None of the values below was calculated or measured; each is a machine-learned estimate of what the named method would yield. Some random noise has been added.

Density functional theory with ML-estimated r2SCAN puts the interfacial segregation energy for Hf at an interstitial site placed at the Zr5Ge3-on-Si(111) interface (remark: an idealized interface) at -3.0 eV.
Applied to the amorphous Hf0.7Ga0.3O1.85/SiGe3(001) heterointerface hosting one Bi atom in place of a host Si atom (remark: an idealized interface; a learned potential made the glass), ML-estimated r2SCAN gives the segregation energy (energy change on moving the dopant from inside the semiconductor to its most stable interface site) as about -0.2 eV.
System: an interstitial Nb atom at an interface site in the Rh/SiGe(001) stack (remark: an idealized interface); functional: ML-estimated r2SCAN; interface segregation energy (referenced to the dopant inside the semiconductor, negative if the best interface site attracts it): -3.1 eV.
Here the segregation energy (energy change on moving the dopant from inside the semiconductor to its most stable interface site) for a single Cu interstitial at the interface of TaRh3 on Si(110) (remark: an idealized interface) is given by ML-estimated r2SCAN as -1.68 eV.
System: YGe on Si(111) with the Mg-on-Si substitution at the interface (remark: an idealized interface); functional: ML-estimated r2SCAN; energy of segregation (dopant at the optimal interface site minus dopant in the semiconductor): about -2.61 eV.
